Approximate values: calculated results with some random noise added.

Here the migration barrier (in all three dimensions) for interstitial S diffusion in wurtzite beryllia (2- charge state) is given by approximate r2SCAN meta-GGA as 3.42 eV.
The migration barrier (in all three dimensions) obtained with approximate r2SCAN meta-GGA for interstitial Ni diffusion in garnet Y3Al5O12 (2+ charge state, unpaired electrons: 2) is 1.32 eV.
Here the migration barrier (in all three dimensions) for interstitial N diffusion in zinc-blende boron arsenide (1- charge state) is given by approximate HSE06 hybrid DFT as 1.53 eV.
According to approximate r2SCAN meta-GGA, the migration barrier (in all three dimensions) for interstitial F diffusion in anatase titania (1- charge state) equals 0.16 eV.
Method: approximate HSE06 hybrid DFT; property: migration barrier (in all three dimensions); structure: interstitial Ru diffusion in zinc-blende indium(III) phosphide (neutral charge state, unpaired electrons: 2); value: about 0.1 eV.
We report the approximate HSE06 hybrid DFT migration barrier (in all three dimensions) for interstitial Cr diffusion in diamond-cubic silicon (1+ charge state, unpaired electrons: 5) as 0.63 eV.
This section concerns Fe migration by the interstitial mechanism in SiO2 (P3221, α-quartz, charge +2, unpaired electrons: 4), whose migration barrier (along [0 0 1]) in approximate r2SCAN meta-GGA is about 0.21 eV.
Applied to interstitial K diffusion in diamond-cubic silicon (1+ charge state), approximate r2SCAN meta-GGA gives the migration barrier (in all three dimensions) as 1.6 eV.
Within approximate HSE06 hybrid DFT, the migration barrier (within the (0 0 1) plane) for Ga migration by the vacancy mechanism in TiO2 (P42/mnm, rutile, on Ti's site, paired with a vacancy of Ti, charge -5) (remark: The guest and the vacancy have formal charges of one sign, so they may repel, and be kept together only by the definition) comes to about 1.24 eV.
In approximate r2SCAN meta-GGA, the migration barrier (within the (0 0 1) plane) associated with interstitial Ru diffusion in tetragonal stannous oxide (1+ charge state, unpaired electrons: 1) (remark: The search reached its limit of time before it had tried every likely hop, so a lower path is likelier than usual) is 0.80 eV.
The migration barrier (in all three dimensions) for migration of the In_Al–Va_Al pair in corundum aluminium oxide (3- charge state), according to approximate HSE06 hybrid DFT, is 2.96 eV.
With exchange and correlation described by approximate r2SCAN meta-GGA, the migration barrier (within the (1 0 0) plane) for migration of the Si_Ga–Va_Ga pair in β-gallia (2- charge state) (remark: r2SCAN's barrier changed by +0.40 eV from the smaller supercell to the larger, so it may not be converged in the cell's size) is 3.23 eV.
At the approximate r2SCAN meta-GGA level, the migration barrier (in all three dimensions) for migration of the Mg_In–Va_In pair in bixbyite indium sesquioxide (4- charge state) (remark: The guest and the vacancy have formal charges of one sign, so they may repel, and be kept together only by the definition) is about 2.2 eV.
In this work, the migration barrier (in all three dimensions) for migration of the Zr_Al–Va_Al pair in fcc aluminum at the approximate r2SCAN meta-GGA level is 1.56 eV.
Going by approximate r2SCAN meta-GGA, the migration barrier (along [0 0 1]) for interstitial P diffusion in zircon-type hafnium orthosilicate (5+ charge state) (remark: r2SCAN's barrier changed by -0.31 eV from the smaller supercell to the larger, so it may not be converged in the cell's size; In r2SCAN a form with the displaced host atom further from the guest, or the host further rearranged, lies up to 0.6 eV below the lowest compact form) should be about 1.44 eV.
As for Be migration by the interstitial mechanism in MgO (Fm-3m, rock-salt, charge +2), the migration barrier (in all three dimensions) with approximate r2SCAN meta-GGA comes out at about 2.8 eV.
With exchange and correlation described by approximate r2SCAN meta-GGA, the migration barrier (within the (0 0 1) plane) for interstitial C diffusion in hcp titanium is about 2.37 eV.
